Properties predicted by machine learning for known or invented materials (not simulated directly).

SrGeO3/PbTiO3 heterostructure grown on KTaO3(001) / an ML model of a dielectric-dependent hybrid+SOC (remark: this method failed a lab check) / band offset VBM(SrGeO3) − VBM(PbTiO3): -0.98 eV
Ba0.5Ca0.5TiO3/AgNbO3 heterostructure grown on SrSnO3(001) / an ML model of a dielectric-dependent hybrid+SOC (remark: this method failed a lab check) / band offset VBM(Ba0.5Ca0.5TiO3) − VBM(AgNbO3): -0.54 eV
AgSbO3/BiAl0.25Sc0.75O3 heterostructure grown on BaSnO3(001) / an ML model of a dielectric-dependent hybrid+SOC (remark: this method failed a lab check) / band offset VBM(AgSbO3) − VBM(BiAl0.25Sc0.75O3): -0.07 eV
BiScO3/BiSc0.25In0.75O3 heterostructure grown on PrScO3(001) / an ML model of a dielectric-dependent hybrid+SOC (remark: this method failed a lab check) / band offset VBM(BiScO3) − VBM(BiSc0.25In0.75O3): -0.06 eV
PbZr0.5Hf0.5O3/LaSc0.75Y0.25O3 heterostructure grown on SrTiO3(001) / an ML model of a dielectric-dependent hybrid+SOC (remark: this method failed a lab check) / band offset VBM(PbZr0.5Hf0.5O3) − VBM(LaSc0.75Y0.25O3): 0.78 eV
SrHfO3/CaSnO3 heterostructure grown on PbSnO3(001) / an ML model of a dielectric-dependent hybrid+SOC (remark: this method failed a lab check) / band offset VBM(SrHfO3) − VBM(CaSnO3): 0.17 eV
β-(In0.125Ga0.875)2O3/β-AlIn0.25Ga0.75O3 heterostructure grown on β-Al1.5Ga0.5O3(001) / an ML model of a dielectric-dependent hybrid+SOC (remark: this method failed a lab check) / band offset VBM(β-In0.25Ga1.75O3) − VBM(β-AlIn0.25Ga0.75O3): 0.16 eV
Sr0.5Ca0.5SnO3/BiLuO3 heterostructure grown on KTa0.75Nb0.25O3(001) / an ML model of a dielectric-dependent hybrid+SOC (remark: this method failed a lab check) / band offset VBM(Sr0.5Ca0.5SnO3) − VBM(BiLuO3): -1.85 eV
YInO3/K0.5Na0.5Ta0.25Nb0.75O3 heterostructure grown on SrSnO3(001) / an ML model of a dielectric-dependent hybrid+SOC (remark: this method failed a lab check) / band offset VBM(YInO3) − VBM(K0.5Na0.5Ta0.25Nb0.75O3): -0.07 eV
LaScO3/Ba0.5Sr0.5TiO3 heterostructure grown on SrTiO3(001) / an ML model of a dielectric-dependent hybrid+SOC (remark: this method failed a lab check) / band offset VBM(LaScO3) − VBM(Ba0.5Sr0.5TiO3): -0.22 eV
LaScO3/AgNbO3 on CaZr0.75Ti0.25O3(001) / an ML model of a dielectric-dependent hybrid+SOC (remark: this method failed a lab check) / band offset VBM(LaScO3) − VBM(AgNbO3): -0.88 eV
BaHf0.75Ti0.25O3/LaScO3 on GdScO3(001) / an ML model of a dielectric-dependent hybrid+SOC (remark: this method failed a lab check) / band offset VBM(BaHf0.75Ti0.25O3) − VBM(LaScO3): -0.24 eV
β-Al1.5In0.5O3/β-Al0.5Ga1.5O3 on β-In0.25Ga1.75O3(001) / an ML model of a dielectric-dependent hybrid+SOC (remark: this method failed a lab check) / band offset VBM(β-Al1.5In0.5O3) − VBM(β-Al0.5Ga1.5O3): -0.35 eV
NaTa0.25Nb0.75O3/La0.5Y0.5Sc0.5Lu0.5O3 on KTaO3(001) / an ML model of a dielectric-dependent hybrid+SOC (remark: this method failed a lab check) / band offset VBM(NaTa0.25Nb0.75O3) − VBM(La0.5Y0.5Sc0.5Lu0.5O3): -0.20 eV
CaZr0.25Ti0.75O3/CaSn0.5Ge0.5O3 heterostructure grown on Ba0.5Pb0.5Zr0.5Ti0.5O3(001) / an ML model of a dielectric-dependent hybrid+SOC (remark: this method failed a lab check) / band offset VBM(CaZr0.25Ti0.75O3) − VBM(CaSn0.5Ge0.5O3): 0.47 eV
PbSnO3/KNbO3 heterostructure grown on PbHfO3(001) / an ML model of a dielectric-dependent hybrid+SOC (remark: this method failed a lab check) / band offset VBM(PbSnO3) − VBM(KNbO3): 0.23 eV
SrZrO3/K0.5Ag0.5TaO3 heterostructure grown on BaSnO3(001) / an ML model of a dielectric-dependent hybrid+SOC (remark: this method failed a lab check) / band offset VBM(SrZrO3) − VBM(K0.5Ag0.5TaO3): -0.67 eV
BiInO3/SrSnO3 heterostructure grown on PbZr0.5Hf0.5O3(001) / an ML model of a dielectric-dependent hybrid+SOC (remark: this method failed a lab check) / band offset VBM(BiInO3) − VBM(SrSnO3): 1.32 eV
Ba0.5Pb0.5HfO3/LaGaO3 heterostructure grown on AgSbO3(001) / an ML model of a dielectric-dependent hybrid+SOC (remark: this method failed a lab check) / band offset VBM(Ba0.5Pb0.5HfO3) − VBM(LaGaO3): 0.72 eV
β-Al1.5Ga0.5O3/β-Al0.75Ga1.25O3 on β-Ga2O3(001) / an ML model of a dielectric-dependent hybrid+SOC (remark: this method failed a lab check) / band offset VBM(β-Al1.5Ga0.5O3) − VBM(β-Al0.75Ga1.25O3): -0.22 eV
La0.5Y0.5Al0.5Ga0.5O3/SrZr0.75Sn0.25O3 heterostructure grown on KTaO3(001) / an ML model of a dielectric-dependent hybrid+SOC (remark: this method failed a lab check) / band offset VBM(La0.5Y0.5Al0.5Ga0.5O3) − VBM(SrZr0.75Sn0.25O3): 0.46 eV
β-In0.5Ga1.5O3/β-Al0.5Ga1.5O3 on β-AlIn0.5Ga0.5O3(001) / an ML model of a dielectric-dependent hybrid+SOC (remark: this method failed a lab check) / band offset VBM(β-In0.5Ga1.5O3) − VBM(β-Al0.5Ga1.5O3): 0.02 eV
LaScO3/LaYO3 heterostructure grown on NdScO3(001) / an ML model of a dielectric-dependent hybrid+SOC (remark: this method failed a lab check) / band offset VBM(LaScO3) − VBM(LaYO3): 0.05 eV
β-Al0.5In0.25Ga1.25O3/β-AlIn0.5Ga0.5O3 on β-Al0.5In0.25Ga1.25O3(001) / an ML model of a dielectric-dependent hybrid+SOC (remark: this method failed a lab check) / band offset VBM(β-Al0.5In0.25Ga1.25O3) − VBM(β-AlIn0.5Ga0.5O3): 0.06 eV
β-AlGaO3/β-Al0.5In0.5GaO3 on β-Al0.75In0.5Ga0.75O3(010) / an ML model of a dielectric-dependent hybrid+SOC (remark: this method failed a lab check) / band offset VBM(β-AlGaO3) − VBM(β-Al0.5In0.5GaO3): -0.16 eV
SrHfO3/SrSnO3 on BaTiO3(001) / an ML model of a dielectric-dependent hybrid+SOC (remark: this method failed a lab check) / band offset VBM(SrHfO3) − VBM(SrSnO3): 0.23 eV
β-Al0.75Sc0.25GaO3/β-(Al0.375Ga0.625)2O3 heterostructure grown on β-Al0.75In0.25GaO3(001) / an ML model of a dielectric-dependent hybrid+SOC (remark: this method failed a lab check) / band offset VBM(β-Al0.75Sc0.25GaO3) − VBM(β-Al0.75Ga1.25O3): -0.01 eV
SrHfO3/PbHf0.5Sn0.5O3 heterostructure grown on Ba0.5Pb0.5SnO3(001) / an ML model of a dielectric-dependent hybrid+SOC (remark: this method failed a lab check) / band offset VBM(SrHfO3) − VBM(PbHf0.5Sn0.5O3): -1.05 eV
β-(Al0.75In0.25)2O3/β-(In0.125Ga0.875)2O3 heterostructure grown on β-Al1.25In0.25Ga0.5O3(−201) / an ML model of a dielectric-dependent hybrid+SOC (remark: this method failed a lab check) / band offset VBM(β-Al1.5In0.5O3) − VBM(β-In0.25Ga1.75O3): -0.19 eV
SrSn0.25Ti0.75O3/SrTiO3 on Ba0.5Pb0.5TiO3(001) / an ML model of a dielectric-dependent hybrid+SOC (remark: this method failed a lab check) / band offset VBM(SrSn0.25Ti0.75O3) − VBM(SrTiO3): -0.28 eV
PbHfO3/Ba0.5Ca0.5Hf0.5Ti0.5O3 heterostructure grown on SrTiO3(001) / an ML model of a dielectric-dependent hybrid+SOC (remark: this method failed a lab check) / band offset VBM(PbHfO3) − VBM(Ba0.5Ca0.5Hf0.5Ti0.5O3): 1.13 eV
KTa0.25Nb0.75O3/Ca0.5Pb0.5Zr0.5Sn0.5O3 on Ba0.5Sr0.5TiO3(001) / an ML model of a dielectric-dependent hybrid+SOC (remark: this method failed a lab check) / band offset VBM(KTa0.25Nb0.75O3) − VBM(Ca0.5Pb0.5Zr0.5Sn0.5O3): -0.96 eV